Formula  Functional  Remark  Valence offset (film less substrate) [eV]
tetragonal CuGaTe2(110)/rhombohedral Sb2Te3(0001) interface  ML-r²SCAN+rVV10 with HSE06 band edges  -  0.08
rosiaite-type PbSb2O6(11-20)/rhombohedral IrF3(10-11) interface  ML-r²SCAN+rVV10 with HSE06 band edges  -  -0.78
orthorhombic CsO(010)/cubic GeTe(111) interface  ML-r²SCAN+rVV10 with HSE06 band edges  -  -0.66
P63/mmc SrIn2P2(0001) on Fd-3m C(111)  ML-r²SCAN+rVV10 with HSE06 band edges  -  1.20
tetragonal ZnSnAs2(110)/cubic antiperovskite Ca3PN(110) interface  ML-r²SCAN+rVV10 with HSE06 band edges  -  -0.24
orthorhombic GeSe(001)/tetragonal Ga2AsP(100) [zincblende (110)] interface  ML-r²SCAN+rVV10 with HSE06 band edges  -  0.02
tetragonal TeO2(101)/orthorhombic Pb2OClF(010) interface  ML-r²SCAN+rVV10 with HSE06 band edges  -  -0.23
tetragonal TeO2(101)/tetragonal ZrO2(101) interface  ML-r²SCAN+rVV10 with HSE06 band edges  -  0.79
orthorhombic CaTiO3(010)/tetragonal BaTe2(100) interface  ML-r²SCAN+rVV10 with HSE06 band edges  -  -3.52
cubic PbSe(100)/monoclinic Ga2O3(100) interface  ML-r²SCAN+rVV10 with HSE06 band edges  -  3.26
stannite Cu2CdGeTe4(110)/trirutile Bi2MgO6(110) interface, fit 2  ML-r²SCAN+rVV10 with HSE06 band edges  -  1.68
cubic K2SiF6(111)/foordite SnNb2O6(100) interface  ML-r²SCAN+rVV10 with HSE06 band edges  -  -4.75
P-4m2 AlInAs2(001) [zincblende (100)] on Cmc21 SrBi2Ta2O9(100)  ML-r²SCAN+rVV10 with HSE06 band edges  -  2.72
rhombohedral RbTbSe2(0001)/kesterite Cu2ZnSnS4(001) interface, fit 2  ML-r²SCAN+rVV10 with HSE06 band edges  4f levels left out  0.75
ferroelectric orthorhombic HfO2(210)/tetragonal CuGaSe2(110) interface  ML-r²SCAN+rVV10 with HSE06 band edges  -  -3.17
chalcopyrite ZnSnSb2(101)/tetragonal ZnF2(100) interface  ML-r²SCAN+rVV10 with HSE06 band edges  -  5.07